Surrogate-model predictions

ML-predicted HSE06 predicts that B on Hf's site next to Si on Zr's site in HfZrO4 in Pc (an ordered alloy) (remark: shallow levels aren't counted) has a (−/0) acceptor level above the valence band of 1.23 eV. ML-HSE06 predicts that Fe on Zn's site next to interstitial Cr in wurtzite ZnO in P63mc has a complex binding energy (Fe_Zn[+] + Cr_i[3+] -> (Fe_Zn–Cr_i)[4+], energy released on pairing) of -1.25 eV. surrogate HSE06 predicts that the I-Cu pair (I_O–Cu_i) in monoclinic hafnium(IV) oxide in P21/c, monoclinic (remark: shallow levels aren't counted) has a (0/2+) transition level above the valence band of 4.47 eV. surrogate HSE06 predicts that the O-Ta pair (ON–TaAl) in w-aluminium nitride has a complex binding energy (O_N[+] + Ta_Al[0] -> (O_N–Ta_Al)[+], energy released on pairing) of 0.55 eV.